Formula  Symmetry  Theory  Remark  Result
barium strontium chromium oxide BaSr2Cr2O6  I4/mmm  ML-r2SCAN+U  without LO-TO splitting  highest Γ-point phonon frequency 612 cm-1
erbium cobalt silicide Er2Co3Si5  C2/c  ML-r2SCAN  -  direction-averaged coefficient of linear thermal expansion (CLTE) at room temperature 9.1 ppm/K
KHoS2(10-14) (R-3m) grown on CaZrO3(010) (Pnma)  -  ML-r2SCAN+rVV10 with HSE06 band edges  4f levels left out  valence-band offset (film minus the substrate) 1.89 eV
niobium nitride Nb5N6  P-3m1  ML-PBEsol  -  shear modulus G 176 GPa